Machine-learning estimates for known or invented materials (not calculations).

ML-r2SCAN run on Ca1 Cu2 Ge1 Se4 (I-42m, #121) finished: compression modulus = 53 GPa
ML-r2SCAN run on Al1 Au3 Ba2 Zn4 (P-4m2, #115) finished: compression modulus = 61 GPa
ML-r2SCAN run on Ba8 Ca16 S3 Te21 (P1, #1) finished: compression modulus = 35.9 GPa
ML-r2SCAN run on Ba2In7Ga (Cm) finished: compression modulus = 39.9 GPa
ML-r2SCAN run on Cu1 Mg7 Si3 Sr3 Zn1 (P-4m2, #115) finished: compression modulus = 46.4 GPa
ML-r2SCAN run on C3 Pu2 (I-43d, #220) finished: compression modulus = 114 GPa
ML-r²SCAN+rVV10 run on Li3AgAl4Se4S4 (R3m) finished: compression modulus = 67 GPa
ML-r²SCAN+U+rVV10 run on V4Cd2FeO11 (Pca21) finished: compression modulus = 151 GPa